At the ML-DFT-r2SCAN level, Hf2Zn2In in C2/m shows a bulk modulus of 114 GPa.
At the ML-r²SCAN+rVV10 level, Rb2AgIrBr6 in Pmn2_1 shows a hole mass of 2.55 m_e.
According to ML-DFT-r2SCAN, Ba3La2O5Se in P4/mmm (at 300 K) has an isotopically pure lattice thermal conductivity of 1.58 W/(m K).
According to ML-DFT-r2SCAN, Al7W12TcO48 in P1 has an estimated band gap of 1.32 eV.
At the ML-r²SCAN+rVV10 level, amorphous aluminum silicon oxynitride (Si/(Al+Si) = 0.14, N/(N+O) = 0.28) (remark: a learned potential made the glass) shows a formation energy of -2.61 eV/atom.
According to ML-DFT-r2SCAN, Pd6Ge2As in P-62m has a formation energy of -0.48 eV/atom.
At the ML-DFT-r2SCAN level, amorphous Sb69Mg31 oxynitride with 24% N (remark: a learned potential made the glass) shows a formation energy of -1.63 eV/atom.
At the ML-r²SCAN+rVV10 with HSE06 band edges level, monoclinic AlNbO4 (001) with a face-centered cubic Al (111) overlayer (remark: this method failed a lab check) shows an electron barrier of 0.46 eV.
According to ML-r²SCAN+rVV10 with HSE06 band edges, CuZn (110) on top of CaMoO4 (001) has an electron barrier of 0.60 eV.
According to ML-DFT-r2SCAN, MgZn3Al4B4O16 in Pm (at 300 K) has an isotopically pure lattice thermal conductivity of 12.7 W/(m K).
According to an ML model of a dielectric-dependent hybrid + spin-orbit coupling, the PbSnO3–LaScO3 heterointerface on YScO3(001) (remark: this method failed a lab check) has an electron barrier from the first layer into the second of 2.58 eV.
At the ML-DFT-r2SCAN level, NbH2 on Ga2AsP(001) shows an interface energy of 0.95 J/m².